# Properties predicted by machine learning for materials that may not exist (not first-principles results)

We ran ML-r²SCAN on the (100) surface plane of yttrium tetraboride (No. 127) and found that its surface formation energy is 2.44 J/m². When GaN(0001) contacted by Ti3Pd5 is calculated with ML-r2SCAN with HSE06 band edges (remark: this method failed a lab check), the ΦBn is 0.56 eV. We ran ML-r2SCAN+rVV10 on LuYO2(O2) (No. 156) (temperature: 300) and found that its r2SCAN-BTE orientationally averaged lattice thermal conductivity at 300 K in the isotopically pure limit is 13.8 W m⁻¹ K⁻¹. When CaMo3O8 (C2/m) is calculated with ML-HSE, the high-frequency dielectric constant ε∞ is 4.86.